These calculated values have been blurred a little, so none is exact

Task: estimate the approximate HSE06 result for the W_Hf-Ca_Hf complex in monoclinic HfO₂ in P2₁/c (remark: the host may rearrange around Ca_Hf(0)).
Answer: pairing energy for neutral pair from neutral constituents (energy cost of separating the pair) 4.37 eV